Provenance: each value below was estimated by a machine-learned model emulating the named method, and none was calculated or measured. Some random noise has been added.

The short answer is that the ML-estimated r2SCAN+rVV10 interfacial work of separation (both surfaces relaxed, impurity retained by the one that binds it more strongly) for the Sb(0001)/Hf-ended HfB2(0001) (aluminium diboride structure) boundary decorated with 1.43 ML of C (remark: this method has passed no lab check, and failed one on pairs that react) is about 0.86 J/m2.
Based on ML-estimated r2SCAN, the relaxed work of separation (cost per unit area of detaching the film, with the impurity on the more favourable face) for Rh(111) on Li2CO3(001) (zabuyelite structure) with a sheet density of 9.7e14 F atoms per cm² between them (remark: not checked against measurements) is estimated at 0.3 J/m².
What does ML-estimated r2SCAN+rVV10 give for the film-substrate work of separation (including relaxation, with the impurity remaining on the surface where it is more stable) of the TiAl(101)/ZrO2-ended BaZrO3(001) (cubic perovskite structure) boundary decorated with O at a coverage of 0.75 ML (remark: this method failed a lab check: a work of adhesion's change between two substrates)? 1.2 J/m².
Going by ML-estimated r2SCAN, the film-substrate work of separation (including relaxation, with the impurity remaining on the surface where it is more stable) for Tl(0001) on ζ-Fe2N-type W2C(111) with 1.2e15 atoms/cm² of Si trapped beneath the film (remark: not checked against measurements) should be about 0.52 J/m2.
ML-estimated r2SCAN+rVV10 predicts the relaxed work of separation (cost per unit area of detaching the film, with the impurity on the more favourable face) for the Cu3Au(111)-on-rutile-type IrO2(110) interface carrying F at an areal density of 8.3 nm^-2 (remark: this method has passed no lab check, and failed one on pairs that react) to be 1.6 J/m².
Going by ML-estimated r2SCAN+rVV10, the relaxed work of separation (impurity left on the energetically preferred surface) for Ga(010) on ZrO2(110) (polar orthorhombic hafnia structure) with S at a dose of 5.4e14 cm^-2 trapped beneath the film (remark: this method failed a lab check: a work of adhesion's change between two substrates) should be about 1.1 J/m².
The predicted relaxed work of separation for a film of AgMg(110) on Si-ended Ti3SiC2(0001) (312 MAX structure) with an amount of H equivalent to 1 ML at the interface (remark: this method has passed no lab check, and failed one on pairs that react), using ML-estimated r2SCAN+rVV10, is 0.9 J/m².
Checked the ML-estimated r2SCAN+rVV10 relaxed work of separation (cost per unit area of detaching the film, with the impurity on the more favourable face) for Cd(0001) on B-ended CuAl2-type Mo2B(001) with 1.1e15 atoms/cm² of C between them (remark: this method has passed no lab check, and failed one on pairs that react) and got about 0.9 J/m².
Here the interfacial work of separation (both surfaces relaxed, impurity retained by the one that binds it more strongly) for Cu3Au(111) bonded to rutile-type IrO2(101) with an amount of H equivalent to 0.19 ML in between (remark: not checked against measurements) is given by ML-estimated r2SCAN as 1.7 J/m².
For the Au(001)/TaN-ended Ta2N(10-11) (ε-Fe2N structure) boundary decorated with Ti at an areal density of 8.5 nm^-2 (remark: not checked against measurements), ML-estimated r2SCAN gives the relaxed work of separation (cost per unit area of detaching the film, with the impurity on the more favourable face) as 3.8 J/m².
The work of separation (relaxed, with the impurity staying on whichever surface gives the lower energy) that ML-estimated r2SCAN+rVV10 assigns to Bi(0001)/N-ended tungsten carbide-type TaN(10-12) with a sheet density of 1.4e15 B atoms per cm² between film and substrate (remark: this method has passed no lab check, and failed one on pairs that react) is 0.2 J/m².
For a system consisting of a film of Sn(100) on lithiophosphate-type Li3PO4(110) with an amount of Ti equivalent to 2/3 ML at the interface (remark: not checked against measurements), the ML-estimated r2SCAN relaxed separation energy per unit area is 0.1 J/m².
Entry for a layer of Os(0001) on a substrate of CrB-type VB(111) with 3.8 atoms/nm² of B sandwiched between them (remark: this method has passed no lab check, and failed one on pairs that react): ML-estimated r2SCAN+rVV10 relaxed work of separation (cost per unit area of detaching the film, with the impurity on the more favourable face) = 5.4 J/m2.
ML-estimated r2SCAN+rVV10 | the Ru(0001)/MoO3(100) (molybdite structure) stack with an amount of N equivalent to 0.56 ML between the layers (remark: this method failed a lab check: a work of adhesion's change between two substrates) | relaxed work of separation (impurity left on the energetically preferred surface) | about 0.3 J/m²
Entry for Ag(001)/ZrO2(100) (polar orthorhombic hafnia structure) with S at a coverage of 1.08 ML between film and substrate (remark: this method failed a lab check: a work of adhesion's change between two substrates): ML-estimated r2SCAN+rVV10 relaxed work of separation = 0.49 J/m2.
The entry for the Pd(111)/baddeleyite-type ZrO2(111) stack with 0.67 ML of C between the layers (remark: not checked against measurements) records the ML-estimated r2SCAN relaxed interfacial work of separation as 0.2 J/m².
